Surrogate-model predictions (not simulated directly)

When MgSi(SO4)3 (R3c) is calculated with ML-DFT-r2SCAN (remark: without LO-TO splitting), the highest phonon wavenumber at q = 0 (without LO–TO splitting) is 1391 cm-1.

When Ba2RhGa3 (P63/mmc) is calculated with ML-DFT-r2SCAN, the unscreened plasma frequency is 3.35 eV.

When the In0.75Al0.1875Ga0.0625As0.5P0.5/InxGa1−xAs (x = 0.6875) interface, (001) orientation, at the in-plane lattice constant of GaAs is calculated with ML-HSE06+SOC (remark: this method failed a lab check), the conduction band offset Ec(In0.6875Ga0.3125As) − Ec(In0.75Al0.1875Ga0.0625As0.5P0.5) is -0.42 eV.

When Ge44Si14Se42 glass (at.%) is calculated with ML-r2SCAN with HSE06's shift (remark: a learned potential made the glass; this method failed a lab check), the predicted Tauc band gap is 0.86 eV.

We ran ML-DFT-r2SCAN on Zr3Au on BeTe (110) and found that its interfacial energy σ is 0.17 J/m².

When SrBi2 (P21/m) is calculated with ML-r2SCAN+rVV10, the shear modulus μ is 18.5 GPa.

When Zr2TiN2 (Immm) is calculated with ML-DFT-r2SCAN, the E_f is -1.61 eV atom⁻¹.

We ran ML-DFT-r2SCAN on the Sr2ZnRhO6(110) surface (Fm-3m) and found that its specific surface energy is 1.03 J/m².